formula  space group  case  method  remark  result
Ca2Mg2SnIrS8  I4_1/amd  -  ML-r2SCAN+D4  -  modulus of rigidity 21 GPa
P6_3/mmc Mg(0001) contact to Pnma MoO3(100)  -  -  ML-r2SCAN+rVV10 with HSE06 band edges  this method failed a lab check  Schottky barrier height for electrons 0.1 eV
Cr2Cd3SnO12  P-31m  -  ML-r²SCAN  -  CBM effective mass 7 m_e
LaIrSn2  Cmcm  (100) slab  ML-r²SCAN  -  surface energy per unit area 1.0 J/m2